an ML model of the study of adsorption in HSE06+D4 (starting from r²SCAN+rVV10's structures) predicts that NiPd (0001) (R-3m, #166) has an energy change on hydrogen adsorption using the HSE06 hybrid functional with Grimme's D4 dispersion of -0.5 eV.